Machine-learning estimates, not calculations

We ran ML-estimated HSE06 on vanadium at an interstitial site adjacent to Fe at an interstitial site in alpha-quartz silicon(IV) oxide (remark: shallow levels aren't counted) and found that its donor level (+1/0) below Ec is 2.28 eV.

We ran ML-estimated HSE06 on the As_O-P_Si pair in zircon-type HfSiO4 (remark: shallow levels aren't counted) and found that its transition level below conduction band (+2/+1) is 5.15 eV.

When the Ca_Ti-F_O complex in anatase TiO2 is calculated with surrogate HSE06 (remark: shallow levels aren't counted), the transition level below conduction band (+1/-1) is 2.47 eV.

We ran ML-estimated HSE06 on As on Si's site next to interstitial Cu in diamond cubic Si (remark: shallow levels aren't counted) and found that its +1/0 thermodynamic level below the CBM is 0.38 eV.